None of the values below was calculated or measured; each is a machine-learned estimate of what the named method would yield. Some random noise has been added.

Estimated binding energy (positive if they attract) (between neutral defects) for H on As's site next to Te on As's site in zinc-blende AlAs (F-43m) (surrogate HSE06): about 1.76 eV.
The value we adopt for the surrogate HSE06 binding energy (positive if they attract) (between neutral defects) of the Ru–Co complex ($\mathrm{Ru_{i}}$–$\mathrm{Co_{Ge}}$) in α-quartz GeO$_2$ (#152) is 5.43 eV.
We report the surrogate HSE06 binding energy (positive if they attract) (between neutral defects) for the vacancy–gold complex (V(N)–Au(Si)) in beta-Si₃N₄ as 6.8 eV.
Property: pair binding energy (energy cost of separating the pair) for neutral pair from neutral constituents; system: In on Si's site next to interstitial Ta in 3C-SiC (F-43m); surrogate HSE06 value: 2.61 eV.
The binding energy of the complex for neutral pair from neutral constituents (energy released on pairing) obtained with surrogate HSE06 for a Sc_Mg-Ga_Mg pair in MgO is 0.3 eV.
Note on N<sub>i</sub>–Ti<sub>i</sub> in β-Si<sub>3</sub>N<sub>4</sub>: pairing energy for neutral pair from neutral constituents (isolated defects minus complex) with surrogate HSE06 is about 5.2 eV.
The surrogate HSE06 value of the pairing energy (neutral pair from neutral constituents, energy cost of separating the pair) for Bi on P's site next to C on In's site in zinc-blende InP (F-43m) is 1.07 eV.
This section concerns interstitial Co next to interstitial H in anatase TiO2 (I41/amd), whose binding energy (positive if they attract) (between neutral defects) in surrogate HSE06 is 0.4 eV.
For the Ag(Ga)–Sb(P) complex in GaP, the surrogate HSE06 pairing energy for neutral pair from neutral constituents (energy cost of separating the pair) is about 0.4 eV.
Here the Eb (neutral pair from neutral constituents, energy cost of separating the pair) for the B-Ru pair (B_i–Ru_Zn) in zinc selenide ZnSe is given by surrogate HSE06 as about 3.3 eV.
The surrogate HSE06 functional places the binding energy (drop in energy from two distant neutral defects to one neutral pair) for a defect pair in single-layer MoS2 with one carbon atom in place of a host Mo atom next to the Mo vacancy at 1.7 eV.
What does surrogate HSE06 give for the pair binding energy for neutral pair from neutral constituents (positive if bound) of the vacancy-S pair (VO–SO) in wurtzite BeO? about 0.4 eV.
With exchange and correlation described by surrogate HSE06, the binding energy of the complex for neutral defects (positive if bound) for Cl on F's site next to Pd on Ca's site in CaF2 (Fm-3m) is 0.9 eV.
The predicted association energy (neutral pair from neutral constituents, > 0 is attractive) for Mo on Sn's site next to interstitial H in alpha-SnO (P4/nmm), using surrogate HSE06, is about 1.8 eV.
We consider a complex of an Al dopant on a Sc site and a P dopant on a Sc site in C-type scandia, for which the surrogate HSE06 binding energy of the complex (neutral pair from neutral constituents, energy cost of separating the pair) is about 0.50 eV.
